NbPd3–ZnTe(110) interface / ML-r2SCAN with HSE06 band edges (remark: this method failed a lab check) / Schottky barrier height for electrons 1.11 eV